Estimates for ideal, clean interfaces

cobalt distannide (101) [I4/mcm]/platinum(100) [Fm3̄m] stack by estimated r²SCAN+rVV10 => work of separation 3.4 J/m²
Im-3m W(110) on P63/mmc Ti2InN(10-10) by estimated r²SCAN+rVV10 => work of separation 2.48 J/m²
La(001) on CaF2(111) (fluorite structure) by estimated r²SCAN+rVV10 (remark: this method failed a lab check: a work of adhesion's change between two substrates) => work of separation 0.52 J/m²
aluminum(100) [Fm3̄m]/VTc(110) [Pm3̄m] stack by estimated r²SCAN+rVV10 => work of separation 4.29 J/m²
Cu(001) on WO3(010) (monoclinic tungsten trioxide structure) by estimated r²SCAN+rVV10 (remark: this method failed a lab check: a work of adhesion's change between two substrates) => work of separation 0.86 J/m²
erbium oxyselenide (0001) [P3̄m1]/bismuth dioxide (111) [C2/c] stack by estimated r²SCAN+rVV10 => work of separation 1.77 J/m²
Fm-3m TiC(100) on P-62m TaN(11-20) by estimated r²SCAN+rVV10 => work of separation 1.56 J/m²
zirconium diboride (101̄1) [P6/mmm]/niobium diarsenide (001) [C2/m] stack by estimated r²SCAN+rVV10 => work of separation 3.12 J/m²
indium monoselenide (0001) [R3m]/zirconia(110) [Fm3̄m] stack by estimated r²SCAN+rVV10 => work of separation 0.53 J/m²
Cmmm Nb5B6(010) on P-6m2 NbN(10-10) by estimated r²SCAN+rVV10 => work of separation 3.91 J/m²
P4132 Ta3Al2C(110) on P4132 Mo3Al2C(110) by estimated r²SCAN+rVV10 => work of separation 5.82 J/m²
I4/mmm In(101) on Im-3m Fe(110) by estimated r²SCAN+rVV10 => work of separation 2.46 J/m²
bismuth oxyiodide (001) [P4/nmm]/titanium dioxide (100) [P4₂/mnm] stack by estimated r²SCAN+rVV10 => work of separation 0.17 J/m²
P63mc InN(0001)B on Pmn21 Cu2ZnSiS4(010) by estimated r²SCAN+rVV10 => work of separation 1.12 J/m²
Re(0001) on B-ended MoB2(0001) (rhombohedral MoB2 structure) by estimated r²SCAN+rVV10 (remark: this method has passed no lab check, and failed one on pairs that react) => work of separation 4.55 J/m²
rubidium oxide (111) [Fm3̄m]/sodium chloride (100) [Fm3̄m] stack by estimated r²SCAN+rVV10 => work of separation 0.21 J/m²